1. Ni5Ga3/AlSb(001) Schottky contact: ML-DFT-r2SCAN interfacial energy σ 0.8 J/m2
2. ScPd/Si(111) Schottky contact: ML-DFT-r2SCAN interfacial energy σ 0.1 J/m2
3. LaIr5/InP(100) Schottky contact: ML-DFT-r2SCAN interfacial energy σ -0.9 J/m2
4. YSe/diamond(111) Schottky contact: ML-DFT-r2SCAN interfacial energy σ 3.0 J/m2
5. ScNiGa2/AlGaN2(000-1) Schottky contact: ML-DFT-r2SCAN interfacial energy σ 0.3 J/m2
6. Sc5Si3/ZnO(0001) Schottky contact: ML-DFT-r2SCAN interfacial energy σ -4.6 J/m2
7. CaAl2 on Si(111), with segregated W: ML-DFT-r2SCAN interfacial energy σ 0.6 J/m2
8. Hf2Ni/GaSb(110) Schottky contact: ML-DFT-r2SCAN interfacial energy σ 0.3 J/m2
9. VGe2/AlGaN2(000-1) Schottky contact: ML-DFT-r2SCAN interfacial energy σ 2.0 J/m2
10. CoSn2/Si(111) Schottky contact, with segregated Se: ML-DFT-r2SCAN interfacial energy σ 0.4 J/m2
11. ZrVSi on AlN(0001): ML-DFT-r2SCAN interfacial energy σ 2.0 J/m2
12. YIr2 on In2AsP(110): ML-DFT-r2SCAN interfacial energy σ 0.3 J/m2
13. LaSi2/CdS(10-10) Schottky contact: ML-DFT-r2SCAN interfacial energy σ -1.1 J/m2
14. VPt3/Cd2SeTe(001) Schottky contact: ML-DFT-r2SCAN interfacial energy σ 0.9 J/m2
15. Au2Ga/InGaP2(001) Schottky contact: ML-DFT-r2SCAN interfacial energy σ 0.4 J/m2
16. Na/O-terminated diamond(100) Schottky contact: ML-DFT-r2SCAN interfacial energy σ -3.4 J/m2
17. Tm on InAlP2(110): ML-DFT-r2SCAN interfacial energy σ -3.0 J/m2
18. Yb/InGaP2(001) Schottky contact: ML-DFT-r2SCAN interfacial energy σ -2.7 J/m2
19. Pd on diamond(110): ML-DFT-r2SCAN interfacial energy σ 3.8 J/m2
20. Os on β-Ga2O3(100): ML-DFT-r2SCAN interfacial energy σ 3.5 J/m2
21. ErH2/β-Ga2O3(100) Schottky contact: ML-DFT-r2SCAN interfacial energy σ -4.1 J/m2
22. ZrMo2 on diamond(001): ML-DFT-r2SCAN interfacial energy σ 3.4 J/m2
23. Gd3Si5 on InGaP2(110): ML-DFT-r2SCAN interfacial energy σ -0.2 J/m2
24. La/CdZnTe2(110) Schottky contact: ML-DFT-r2SCAN interfacial energy σ -3.4 J/m2